# Estimates from a network trained on simulations for known or invented materials

[ML-r2SCAN+rVV10] IrO2(110)/1L-SnO: rigid work of separation = 2.1 J m⁻²
[ML-r2SCAN+rVV10] monolayer SnS on TiC(100): rigid work of separation = 0.7 J m⁻²
[ML-r2SCAN+rVV10] NiSi2(111)/1L-PdS2: rigid work of separation = 1.1 J m⁻²
[ML-r2SCAN+rVV10] ZrN(100)/1L-α-In2Se3 (tetrahedral In down): rigid work of separation = 1.6 J m⁻²
[ML-r2SCAN+rVV10] monolayer WSi2N4 on Co(0001): rigid work of separation = 0.5 J m⁻²
[ML-r2SCAN+rVV10] TiN(100)/1L-SnS: rigid work of separation = 0.7 J m⁻²
[ML-r2SCAN+rVV10] monolayer SnS2 on RhTe2: rigid work of separation = 0.3 J m⁻²
[ML-r2SCAN+rVV10] CuZn(110)/1L-PtSe2: rigid work of separation = 0.9 J m⁻²
[ML-r2SCAN+rVV10] monolayer PtS2 on Nb(110): rigid work of separation = 5.1 J m⁻²
[ML-r2SCAN+rVV10] monolayer SnSe on TaC(100): rigid work of separation = 0.9 J m⁻²
[ML-r2SCAN+rVV10] monolayer SnSe2 on Ru(10-10): rigid work of separation = 6.1 J m⁻²
[ML-r2SCAN+rVV10] RhTe2/1L-HfS2: rigid work of separation = 0.3 J m⁻²
[ML-r2SCAN+rVV10] Mg(10-10)/1L-Bi2Te3: rigid work of separation = 0.8 J m⁻²
[ML-r2SCAN+rVV10] NbS2/1L-MoSSe (S side down): rigid work of separation = 0.3 J m⁻²
[ML-r2SCAN+rVV10] Cd(10-10)/1L-BiOCl: rigid work of separation = 0.3 J m⁻²
[ML-r2SCAN+rVV10] monolayer SnS on Ca2N: rigid work of separation = 2.3 J m⁻²